Estimates, from a fitted model

# ML-estimated volume per atom [Å³]; ML-estimated enthalpy of formation [eV per atom]; ML-estimated thermal conductivity [W/(m K)]; ML-estimated characteristic Debye temperature [kelvin]
Y6ReO12 | 13.41, -3.51, 3.1, 470
Sr4Pr4Zn3PtO15 | 14.02, -2.82, 1.3, 380
Ag2C5PdH7Cl | 11.69, 0.03, 1.2, 220
As2CuFe2H2O10 | 11.05, -1.41, 3.4, 430
CsBiBaTe3 | 42.3, -1.08, 0.43, 130
NaInPO4F | 12.08, -2.52, 2.9, 450
CsZr3Si2As6O25 | 15.13, -2.35, 3.1, 400
IrBe2 | 9.90, -0.54, 59, 470
K2TaTlS4 | 28.6, -1.19, 0.73, 150
Be1.6NbZn0.4 | 12.23, -0.28, 26, 560
RbLu2P4HO14 | 13.84, -2.85, 1.8, 370
Li0.34Ga0.66Zn0.2Ge1.8N3 | 12.00, -0.44, 11, 570
(NH4)2SiCl6 | 15.01, -0.86, 1.0, 250
AsH3PbSi2O3 | 15.00, -1.28, 2.4, 240
Cs6Mn5Ag5F30 | 17.15, -2.45, 0.73, 180
CuAs12N4S12Br | 23.2, -0.14, 1.5, 200
MgTiRe2Bi2 | 20.1, -0.08, 4.2, 220
GaWCl5 | 27.6, -1.14, 1.4, 150
C12Cl6S6 | 18.79, 0.13, 3.5, 190
K2CeCl6O18 | 15.71, -0.67, 1.5, 220
Zn4GeS6 (Cc) | 20.3, -0.86, 2.8, 320
ZrTe4Cl6 | 30.7, -1.06, 0.9, 160
Cr6CsSi2Ge3O25 | 14.51, -2.06, 3.3, 380
SiNiSO6 | 10.61, -1.96, 6.0, 590